Within ML-DFT-r2SCAN, Ca23Hf6Ti2BiP (Fm-3m, cubic) is found to have an electrical resistivity at 300 K of 132 μΩ-cm.
Within ML-DFT-r2SCAN, ErCu4Zn (F-43m, cubic) is found to have a bare plasma frequency ωpl of 4.74 eV.
Within an ML model of a dielectric-dependent hybrid+SOC, the β-In0.5Ga1.5O3/β-In0.25Ga1.75O3 heterojunction, coherently strained to (001)-oriented β-Al0.25In0.25Ga1.5O3 (remark: this method failed a lab check) is found to have a ΔEc (β-In0.25Ga1.75O3 relative to β-In0.5Ga1.5O3) of 0.14 eV.
The (0001) surface of Sc2MgC (P63/mmc) was studied in ML-DFT-r2SCAN, where its surface energy σ equals 0.98 J m⁻².
Within ML-DFT-r2SCAN, ZrAuCd (P6_3/mmc, hexagonal) is found to have a bare plasma frequency ωpl of 4.49 eV.
Within ML-r2SCAN+rVV10, the (131) surface of PbHg5Be12Se6S12 (Cm) is found to have a surface energy σ of 0.55 J m⁻².
Within ML-DFT-r2SCAN, Zr4MoWN8 (Pmmn, orthorhombic) (remark: without LO-TO splitting) is found to have a maximum zone-center phonon frequency (no LO-TO splitting) of 749 cm⁻¹.
Fm-3m LiCl(100) on I-42d AgGaS2(101) was studied in ML-r2SCAN+rVV10 (remark: this method failed a lab check), where its work of separation equals 0.24 J m⁻².
Ba2SnGeO6 (P1, triclinic) was studied in ML-r2SCAN+U, where its E_form equals -2.46 eV atom⁻¹.
Within ML-r2SCAN+rVV10, K8TlAu3Cl18 (Pc, monoclinic) is found to have a hole effective mass of 8.4 m_e.
Mg-Sr-Ta-O glass (cation ratio Mg:Sr:Ta = 57:33:10) was studied in ML-DFT-r2SCAN (remark: a learned potential made the glass), where its ΔE_form equals -2.89 eV atom⁻¹.
Within ML-r2SCAN+rVV10, amorphous Zr47P44Hf9 oxide (remark: a learned potential made the glass) is found to have a density (d) of 4.24 g/cc.